Surrogate-model predictions

With estimated r2SCAN+rVV10, we obtain for SrHg (111) (Pm3̄m) grown on SrGa₄O₇ (100) (C2/c) (remark: this method failed a lab check: work of separation) a W_sep of 2.92 J m-2. With estimated r2SCAN+rVV10, we obtain for P63/mmc Hf(10-10) on P63/mmc Re(10-10) a W_sep of 5.3 J m-2. Calculations on P21/c Ca3WO6(001) on P21/c Sr2B2O5(100) with estimated r2SCAN+rVV10 yield a W_sep of 0.98 J m-2. Calculations on KLaS₂ (0001) (R3̄m) grown on Y₃TaO₇ (110) (C222₁) with estimated r2SCAN+rVV10 yield a W_sep of 0.35 J m-2. Calculations on TaB (001) (Cmcm) grown on CuAl (112̄) (C2/m) with estimated r2SCAN+rVV10 yield a W_sep of 4.1 J m-2. With estimated r2SCAN+rVV10, we obtain for Cmce Ga(001) on Fddd TiGe2(010) a W_sep of 1.52 J m-2. With estimated r2SCAN+rVV10, we obtain for Na (100) (Im3̄m) grown on AlN (101̄0) (P6₃mc) (remark: this method failed a lab check: work of separation) a W_sep of 0.98 J m-2. Calculations on Ta₂Ni (110) (I4/mcm) grown on AlAsO₄ (0001) (P3₁21) with estimated r2SCAN+rVV10 (remark: this method failed a lab check: work of separation) yield a W_sep of 3.76 J m-2.